Output of a DFT surrogate for real and hypothetical materials (not first-principles results).

[ML-r2SCAN] amorphous hafnium aluminum magnesium oxynitride (Al/(Hf+Al+Mg) = 0.07, Mg/(Hf+Al+Mg) = 0.07, N/(N+O) = 0.15) (remark: a learned potential made the glass): static relative permittivity = 19.9
[ML-r2SCAN] a-Ge₂₅S₁₁Se₆₄ (remark: a learned potential made the glass): static relative permittivity = 7.21
[ML-r2SCAN] a-Si₀.₆₈Zn₀.₃₂O₀.₇₈₈N₀.₅₉₅ (remark: a learned potential made the glass): static relative permittivity = 8.1
[ML-r2SCAN] amorphous Si72Zr18Nb10 oxynitride with 60% N (remark: a learned potential made the glass): static relative permittivity = 11.4
[ML-r2SCAN] a-Pb₃₉In₃Se₅₈ (remark: a learned potential made the glass): static relative permittivity = 27.0
[ML-r2SCAN] amorphous 30.8La₂O₃-46.2TiO₂-23.1Nb₂O₅ (mol%) (remark: a learned potential made the glass): static relative permittivity = 24.2
[ML-r2SCAN] amorphous Ga84Sn16 oxide (remark: a learned potential made the glass): static relative permittivity = 11.9
[ML-r2SCAN] amorphous 55.9SrO-32.4HfO₂-11.7Ga₂O₃ (mol%) (remark: a learned potential made the glass): static relative permittivity = 13.9
[ML-r2SCAN] amorphous 72.6TiO₂-15.3Nb₂O₅-12.1La₂O₃ (mol%) (remark: a learned potential made the glass): static relative permittivity = 28.3
[ML-r2SCAN] amorphous 85P₂O₅-9Al₂O₃-6Li₂O (mol%) (remark: a learned potential made the glass): static relative permittivity = 4.89
[ML-r2SCAN] amorphous Sb34Sr6Te60 (remark: a learned potential made the glass): static relative permittivity = 40.0
[ML-r2SCAN] amorphous 80HfO₂-8.1Nb₂O₅-11.9SiO₂ (mol%) (remark: a learned potential made the glass): static relative permittivity = 17.4